Surrogate-model predictions

4H-SiC, defect pair of interstitial vanadium and P replacing C
functional: ML-DFT-HSE06
remark: shallow levels aren't counted
(2+/3+) defect level above the top of the valence band: 0.89 eV

bixbyite Y2O3, Ge-Be pair (Ge_Y–Be_Y)
functional: estimated DFT-HSE06
remark: shallow levels aren't counted
(4-/3-) defect level above the top of the valence band: 5.57 eV

monoclinic ZrO2 (P21/c), Mg on Zr's site next to Mo on Zr's site
functional: ML-predicted DFT-HSE06
remark: shallow levels aren't counted
(3-/2-) defect level above the top of the valence band: 4.89 eV

beta-Ga2O3 (C2/m), Ga-Sn pair (Ga_i–Sn_Ga)
functional: estimated DFT-HSE06
remark: shallow levels aren't counted
(2+/4+) defect level above the top of the valence band: 3.1 eV

rutile SnO2 (P42/mnm), Na on Sn's site next to P on O's site
functional: surrogate DFT-HSE06
remark: shallow levels aren't counted
(0/+) defect level above the top of the valence band: 2.24 eV

2H-MoS2 (P63/mmc), C on S's site next to Hf on Mo's site
functional: ML-DFT-HSE06
remark: shallow levels aren't counted
(-/0) defect level above the top of the valence band: 0.33 eV

ferroelectric orthorhombic HfO2, Lu-Br pair (Lu_Hf–Br_O)
functional: ML-predicted DFT-HSE06
remark: shallow levels aren't counted
(0/2+) defect level above the top of the valence band: 0.96 eV

zinc-blende InP (F-43m), F on P's site next to Ga on P's site
functional: ML-estimated DFT-HSE06
remark: shallow levels aren't counted
(2+/3+) defect level above the top of the valence band: 0.01 eV

hafnon (HfSiO4), Ni-F pair (Ni_Si–F_O)
functional: ML-predicted DFT-HSE06
remark: shallow levels aren't counted
(2-/-) defect level above the top of the valence band: 6.25 eV

wurtzite GaN (P63mc), C on N's site next to Cu on Ga's site
functional: ML-DFT-HSE06
remark: shallow levels aren't counted
(2-/-) defect level above the top of the valence band: 1.77 eV

hexagonal La2O3, N-Li pair (N_O–Li_La)
functional: estimated DFT-HSE06
remark: shallow levels aren't counted
(+/2+) defect level above the top of the valence band: 2.23 eV

bixbyite In2O3, Ga-C pair (Ga_O–C_In)
functional: ML-estimated DFT-HSE06
remark: shallow levels aren't counted
(0/2+) defect level above the top of the valence band: 2.07 eV

HfZrO4 (Pc), I on O's site next to Sc on Hf's site, an ordered alloy
functional: ML-DFT-HSE06
remark: shallow levels aren't counted
(2+/4+) defect level above the top of the valence band: 0.87 eV

cubic diamond (C), defect pair of interstitial vanadium and interstitial Cu
functional: surrogate DFT-HSE06
remark: shallow levels aren't counted
(-/0) defect level above the top of the valence band: 4.91 eV

wurtzite AlN, C-Zn pair (C_i–Zn_Al)
functional: surrogate DFT-HSE06
remark: shallow levels aren't counted
(+/3+) defect level above the top of the valence band: 1.46 eV

ZB GaAs, W-Cu pair (W_Ga–Cu_Ga)
functional: estimated DFT-HSE06
remark: shallow levels aren't counted
(0/+) defect level above the top of the valence band: 0.7 eV

Cu2O (Pn-3m), Fe-F pair (Fe_Cu–F_O)
functional: ML-predicted DFT-HSE06
remark: shallow levels aren't counted
(-/0) defect level above the top of the valence band: 1.88 eV

InGaZnO4 (P2/m), O-Cd pair (O_i–Cd_Ga), an ordered alloy
functional: ML-DFT-HSE06
remark: shallow levels aren't counted
(0/+) defect level above the top of the valence band: 0.36 eV

Si2N2O (Cmc21), Li on Si's site next to Zn on Si's site
functional: ML-predicted DFT-HSE06
remark: shallow levels aren't counted
(-/0) defect level above the top of the valence band: 1.53 eV

wurtzite ZnO, H-C pair (H_i–C_O)
functional: estimated DFT-HSE06
remark: shallow levels aren't counted
(+/3+) defect level above the top of the valence band: 0.35 eV

bromellite (BeO), vacancy-Sc pair (v_O–Sc_Be)
functional: ML-DFT-HSE06
remark: shallow levels aren't counted
(2-/-) defect level above the top of the valence band: 8.04 eV

alpha-Al2O3 (R-3c), In-Fe pair (In_Al–Fe_Al)
functional: estimated DFT-HSE06
remark: shallow levels aren't counted
(+/2+) defect level above the top of the valence band: 0.5 eV

diamond cubic Si, Mn-Pt pair (Mn_i–Pt_Si)
functional: estimated DFT-HSE06
remark: shallow levels aren't counted
(-/0) defect level above the top of the valence band: 0.95 eV

zinc-blende Si0.5Ge0.5 (F-43m), defect pair of interstitial vanadium and Fe replacing Ge, an ordered alloy
functional: ML-predicted DFT-HSE06
remark: shallow levels aren't counted
(0/+) defect level above the top of the valence band: 0.8 eV

tetragonal SrTiO3 (I4/mcm), C-C pair (C_Ti–C_Sr)
functional: ML-predicted DFT-HSE06
remark: shallow levels aren't counted
(3+/4+) defect level above the top of the valence band: 0.35 eV

beta-Si3N4, Si-Li pair (Si_N–Li_Si)
functional: ML-predicted DFT-HSE06
remark: shallow levels aren't counted
(2-/-) defect level above the top of the valence band: 3.58 eV

α-quartz SiO2 (P3221), Sb on Si's site next to Sn on Si's site
functional: surrogate DFT-HSE06
remark: shallow levels aren't counted
(-/+) defect level above the top of the valence band: 4.47 eV